Machine-learning estimates for known or invented materials

Pt2GaSe6 [C2/m], neutral Se vacancy, Se-rich by ML-r2SCAN+D4 => E_form 1.07 eV